Calculated results with some random noise added

1. 4H-SiC in P63mc, vanadium (V, which isn't a vacancy) on Si's site next to interstitial F: approximate HSE06 hybrid DFT association energy ((vanadium_{Si}-F_{i})^• formed from vanadium_{Si}^× + F_{i}^•, positive = bound) 1.08 eV